Q: What does ML-r²SCAN + spin-orbit coupling give for NaSnH3 (P21/m)?
A: The r2SCAN gap with SOC is 2.1 eV.

Q: What does ML-DFT-r2SCAN give for CuSc₂O₄ (copper scandium oxide) (P2₁/m)?
A: The energy spacing of the two uppermost valence bands is 0.31 eV.